Approximate values from a learned model (not calculations).

Compound; Method; Remark; Predicted Tauc bandgap E_g [eV]
amorphous S93Si7 oxide; ML-r2SCAN with HSE06's shift; "a learned potential made the glass; this method failed a lab check"; 6.23
Si0.68Sr0.17Zn0.15O1.222N0.305 glass; ML-r2SCAN with HSE06's shift; "a learned potential made the glass; this method failed a lab check"; 4.91
83.2TiO2–11.6SiO2–5.3Bi2O3 glass (mol%); ML-r2SCAN with HSE06's shift; "a learned potential made the glass; this method failed a lab check"; 3.94
amorphous Ge8Te48Se44; ML-r2SCAN with HSE06's shift; "a learned potential made the glass; this method failed a lab check"; 0.81
Ge25As9Sb38Se28 glass; ML-r2SCAN with HSE06's shift; "a learned potential made the glass; this method failed a lab check"; 0.41
Si0.89Al0.11O0.854N0.727 glass; ML-r2SCAN with HSE06's shift; "a learned potential made the glass; this method failed a lab check"; 5.26
amorphous Sn55Mo42Ba3 oxide; ML-r2SCAN with HSE06's shift; "a learned potential made the glass; this method failed a lab check"; 3.63
21.2Ga2O3–27.9SiO2–26.7GeO2–24.2HfO2 glass (mol%); ML-r2SCAN with HSE06's shift; "a learned potential made the glass; this method failed a lab check"; 4.79
Si22Na14Te33Se31 glass; ML-r2SCAN with HSE06's shift; "a learned potential made the glass; this method failed a lab check"; 1.45
Ge14Y5S81 glass; ML-r2SCAN with HSE06's shift; "a learned potential made the glass; this method failed a lab check"; 2.43
amorphous Sc55Ta45 oxide; ML-r2SCAN with HSE06's shift; "a learned potential made the glass; this method failed a lab check"; 4.91
75.4SiO2–19.8Al2O3–4.8BaO glass (mol%); ML-r2SCAN with HSE06's shift; "a learned potential made the glass; this method failed a lab check"; 6.60
In32As8La60 glass; ML-r2SCAN with HSE06's shift; "a learned potential made the glass; this method failed a lab check"; 2.04
71SiO2–29GeO2 glass (mol%); ML-r2SCAN with HSE06's shift; "a learned potential made the glass; this method failed a lab check"; 5.97
44.9Nb2O5–49.3SiO2–5.8TiO2 glass (mol%); ML-r2SCAN with HSE06's shift; "a learned potential made the glass; this method failed a lab check"; 4.38
amorphous Hf62Ta22Zr16 oxide; ML-r2SCAN with HSE06's shift; "a learned potential made the glass; this method failed a lab check"; 4.96